Output of a DFT surrogate for known or invented materials (not simulated directly):

an ML model of a learned potential run on amorphous Te₀.₆₉Ge₀.₂₄Ga₀.₀₇ finished: ρ = 5.31 g/cm³
an ML model of a learned potential run on amorphous silicon aluminum scandium oxide (Al/(Si+Al+Sc) = 0.35, Sc/(Si+Al+Sc) = 0.19) finished: ρ = 2.67 g/cm³
an ML model of a learned potential run on amorphous Al61Si25Ta14 oxide finished: ρ = 3.53 g/cm³
an ML model of a learned potential run on amorphous Ta32Mg29S26Ti13 oxide finished: ρ = 4.67 g/cm³